Estimates for ideal, clean interfaces

According to ML-r2SCAN+rVV10, a rhombohedral Pt<sub>2</sub>Te<sub>3</sub>(0001)/cubic gallium phosphide (111)A junction (remark: this method failed a lab check: work of separation) has an interface separation energy of 0.5 J/m².
At the ML-r2SCAN+rVV10 level, P-3m1 Ta2C(01-11) on P4/mmm MnIr(112) shows an interface separation energy of 4.01 J/m².
At the ML-r2SCAN+rVV10 level, a cubic iridium(111)/antifluorite dirhodium phosphide (110) junction shows an interface separation energy of 3.87 J/m².
According to ML-r2SCAN+rVV10, a tetragonal trinickel phosphide (110)/hcp osmium(10-11) junction has an interface separation energy of 4.13 J/m².
At the ML-r2SCAN+rVV10 level, a trigonal thulium oxysulfide (01-11)/pyrochlore calcium pyrotantalate (100) junction shows an interface separation energy of 1.12 J/m².
According to ML-r2SCAN+rVV10, an orthorhombic cobalt digermanide (110)/hexagonal rhenium(10-10) junction has an interface separation energy of 4.27 J/m².
At the ML-r2SCAN+rVV10 level, an orthorhombic scandium(III) telluride (001)/cubic barium zirconate (110) junction shows an interface separation energy of 1.48 J/m².
According to ML-r2SCAN+rVV10, an A15 Nb<sub>3</sub>Te(110)/antifluorite dirhodium phosphide (110) junction has an interface separation energy of 4.45 J/m².